Approximate values from a learned model for materials that may not exist (not first-principles results)

Formula	Method	Remark	Electron barrier [eV]
NbTe₄ (100) contact to rhombohedral InSe (0001)	ML-r2SCAN+rVV10 with HSE06 band edges	this method failed a lab check	0.28
I4/m Ti4O5(001) on I-42m Zr3GeO8(103)	ML-r2SCAN+rVV10 with HSE06 band edges	this method failed a lab check	1.36
Ag (110) contact to La₂O₂S (0001)	ML-r2SCAN+rVV10 with HSE06 band edges	this method failed a lab check	1.58
Pm-3m ZrIr3(110) on Fd-3m Ge(100)	ML-r2SCAN+rVV10 with HSE06 band edges	this method failed a lab check	0.60